Rough figures, taken from calculations and perturbed at random.

In this work, the hole barrier from WS₂ into HfSSe for a vertical HfSSe/WS₂ heterostructure of monolayers (remark: this method failed a lab check: barrier for holes) at the approximate r²SCAN+rVV10 with HSE06 band edges level is about 0.4 eV.
The hole barrier from MoSe₂ into TiNBr obtained with approximate r²SCAN+rVV10 with HSE06 band edges for TiNBr on MoSe2 (remark: unreliable, as it has next to no gap; this method failed a lab check: barrier for holes) is 1.4 eV.
For TiNBr on CdI2 (remark: this method failed a lab check: barrier for holes), the approximate r²SCAN+rVV10 with HSE06 band edges hole barrier from CdI₂ into TiNBr is about -0.2 eV.
For reference, the approximate r²SCAN+rVV10 with HSE06 band edges hole barrier from WS₂ into MoSe₂ for a vertical MoSe₂/WS₂ heterostructure of monolayers (remark: this method failed a lab check: barrier for holes) is -0.02 eV.
Within the approximate r²SCAN+rVV10 with HSE06 band edges approximation, the hole barrier from WTeS into Mo₀.₇₅W₀.₂₅Se₂ for a vertical Mo₀.₇₅W₀.₂₅Se₂/WTeS heterostructure of monolayers (remark: this method failed a lab check: barrier for holes) takes the value about -1.16 eV.
For a system consisting of a vertical In2Se3-oct/SiH heterostructure of monolayers (remark: unreliable, as it has next to no gap; this method failed a lab check: barrier for holes), the approximate r²SCAN+rVV10 with HSE06 band edges hole barrier from SiH into In₂Se₃-oct is 1.37 eV.
Note on a vertical Sb₂Te₂Se/HfS₃ heterostructure of monolayers (remark: this method failed a lab check: barrier for holes): hole barrier from HfS₃ into Sb₂Te₂Se with approximate r²SCAN+rVV10 with HSE06 band edges is -1.44 eV.
Based on approximate r²SCAN+rVV10 with HSE06 band edges, the hole barrier from MoSi₂N₄ into BiOBr for BiOBr on MoSi2N4 (remark: this method failed a lab check: barrier for holes) is estimated at 2.4 eV.
